crystal  symmetry  case  theory  surface energy σ [J/m²]
ordered In₀.₀₆₂₅Al₁.₉₃₇₅O₃(11̄1) surface  P1, #1  -  ML-r²SCAN  1.87
KOH  P21/m  (110) surface  ML-r2SCAN+rVV10  0.30
germanium oxide (GeO₂)  Pnma, #62  (011) slab  ML-r²SCAN  0.76
Cu₃Pd₂Si(213̄0) surface  P6₃/mmc, #194  -  ML-r²SCAN  1.57
Ti4SnN3  P63/mmc  (10-12) surface  ML-r²SCAN  1.66
ScSmS₃(121) surface  Pnma, #62  -  ML-r2SCAN+rVV10  0.92
zinc tin nitride (ZnSnN₂)  F4̄3m, #216  (110) slab  ML-r2SCAN+rVV10  1.88
PrK₂SbS₂O₂(010) surface  Cc, #9  -  ML-r²SCAN  0.47